Crystal, Symmetry, Method, Remark, Result
trigonal CsRbRe₂O₈ (cesium rubidium rhenium oxide), P3̄m1, ML-DFT-HSE06, -, predicted band-gap energy 6.00 eV
NbSn₂–6H-SiC(0001̄) interface, -, ML-r²SCAN with HSE06 band edges, this method failed a lab check, n-type barrier height 1.79 eV
BiOI monolayer/Au(110), -, ML-r²SCAN+rVV10, -, work per unit area to rigidly separate the interface 0.52 J m⁻²
rhombohedral LuCoO₂ (lutetium cobalt oxide), R3̄m, ML-r²SCAN+U, -, effective mass (holes) 1.50 m₀